Surrogate-model predictions

- interface between CuPd(110) and pseudobrookite-type Ta3N5(011): ML-predicted r2SCAN+rVV10 (remark: this method failed its lab check) work of separation 1.76 J/m2
- Pm-3m HoTl(110) on Ibam Ti6Ge5(110): ML-predicted r2SCAN+rVV10 work of separation 2.38 J/m2
- Fd-3m YPt2(110) on P6/mmm LaGa2(0001): ML-predicted r2SCAN+rVV10 work of separation 3.05 J/m2
- interface between Zr(0001) and rock salt-type NaF(110): ML-predicted r2SCAN+rVV10 (remark: this method failed a lab check: a work of adhesion's change between two substrates) work of separation 1.01 J/m2
- Ag(001) on YPO4(100) (zircon structure): ML-predicted r2SCAN+rVV10 (remark: this method failed a lab check: a work of adhesion's change between two substrates) work of separation 0.68 J/m2
- NiB(010)/MgCu2(110) interface: ML-predicted r2SCAN+rVV10 work of separation 2.89 J/m2
- Sc5Si3(10-10)/Ba3As2O8(01-12) interface: ML-predicted r2SCAN+rVV10 (remark: this method failed a lab check: work of separation) work of separation 1.35 J/m2
- I4/mmm NbPd3(112) on P-6m2 TaN(11-20): ML-predicted r2SCAN+rVV10 work of separation 4.26 J/m2
- P4/mcc NbTe4(110) on I4/mmm In(001): ML-predicted r2SCAN+rVV10 work of separation 0.66 J/m2
- RbI(100)/CsAuCl3(112) interface: ML-predicted r2SCAN+rVV10 work of separation 0.13 J/m2
- RbSmO2(10-14)/MnTe(10-12) interface: ML-predicted r2SCAN+rVV10 work of separation 0.61 J/m2
- P4/nmm SrHCl(001) on C2/m As2Te3(100): ML-predicted r2SCAN+rVV10 work of separation 0.15 J/m2
- Y2BiO2(001)/In(101) interface: ML-predicted r2SCAN+rVV10 work of separation 1.99 J/m2
- Nd2O2S(0001)/SrSb2O6(10-11) interface: ML-predicted r2SCAN+rVV10 work of separation 1.54 J/m2
- Fe(110) on Ni2B(112) (CuAl2 structure): ML-predicted r2SCAN+rVV10 (remark: this method has passed no lab check, and failed one on pairs that react) work of separation 4.68 J/m2
- Ga(100)/BaSi2O5(100) interface: ML-predicted r2SCAN+rVV10 (remark: this method failed a lab check: work of separation) work of separation 0.46 J/m2